| compound | symmetry | method | predicted band-gap energy [eV] |
|---|---|---|---|
| Sc2Ta3C4 | C2/m | ML-revTPSS | 0.0 |